Neural-network predictions (not calculations)

a-B0.7Y0.3O1.5/monolayer WS2 stack; ML-r2SCAN with hybrid band edges (remark: a learned potential made the glass; this method failed a lab check); conduction-band edge of B0.7Y0.3O1.5 above that of WS2 2.78 eV